formula & symmetry & method & predicted band gap [eV] \\
\hline
hexagonal BiMgZr & No. 189 & ML-HSE06 hybrid DFT & 0.00 \\